{"compound": "Mg11As4Se5", "space_group": "I-4m2", "method": "ML-r2SCAN+D4", "E_form [eV/atom]": -1.10}
{"compound": "Sr3Y2Si3", "space_group": "Pc, #7", "method": "ML-DFT (r2SCAN)", "E_form [eV/atom]": -0.57}
{"compound": "Mn2CrSbS6", "space_group": "P-3m1, #164", "method": "ML-r2SCAN+rVV10", "E_form [eV/atom]": -0.72}
{"compound": "HfPdIn5", "space_group": "P4/mmm, #123", "method": "ML-DFT (r2SCAN)", "E_form [eV/atom]": -0.26}
{"compound": "W8Si", "space_group": "P6_3mc, #186", "method": "ML-DFT (PBEsol)", "E_form [eV/atom]": 0.02}
{"compound": "PdPtCuAu", "space_group": "P4mm", "method": "ML-DFT (r2SCAN)", "E_form [eV/atom]": -0.10}
{"compound": "Ti4GeSiS6", "space_group": "Pc, #7", "method": "ML-hybrid DFT (HSE06)", "E_form [eV/atom]": -1.23}
{"compound": "Pd7In", "space_group": "Fm-3m, #225", "method": "ML-DFT (r2SCAN)", "E_form [eV/atom]": -0.24}
{"compound": "Y6RuZn5", "space_group": "Cmmm, #65", "method": "ML-DFT (r2SCAN)", "E_form [eV/atom]": -0.39}
{"compound": "Ba2YS3", "space_group": "P6_3/mmc, #194", "method": "ML-r2SCAN+rVV10", "E_form [eV/atom]": -2.35}
{"compound": "BiIrSe", "space_group": "Pmn2_1, #31", "method": "ML-r2SCAN+rVV10", "E_form [eV/atom]": -0.28}
{"compound": "BrPd", "space_group": "Cmcm", "method": "ML-DFT (r2SCAN)", "E_form [eV/atom]": -0.24}